- orthorhombic ZnN4H8Te (space group #44): ML-r²SCAN + spin-orbit coupling valence spin splitting 11.6 meV
- orthorhombic GaLa3Se6 (space group #36): ML-r²SCAN + spin-orbit coupling valence spin splitting 0.1 meV